Co₂Fe₂MnY in F-43m; ML-DFT (r2SCAN); Im ε_inter at ħω = 0.75 eV 36.6
Mo₃Fe₂O₁₂ in P2₁3, at 300 K; ML-r2SCAN+U; coherences' conductivity κ_C as a percentage of total lattice thermal conductivity 48.1
LaZr₃Ti₄Sb₁₂Ir₆Pd₂ in P1; ML-DFT (r2SCAN); imaginary dielectric function ε_2(633 nm) 19.4
Ti3Re2C4 in R-3m, neutral Ti vacancy, Ti-rich; ML-DFT (r2SCAN); ΔM_net 0.01 μB